Surrogate-model predictions

surrogate HSE06 run on monoclinic Ga2O3, Ag on the Ga sublattice immediately neighbouring Mo substituting for Ga finished: binding energy (positive if they attract) (Ag_Ga(0) + Mo_Ga(+2) → Ag_Ga–Mo_Ga(+2)) = 1.14 eV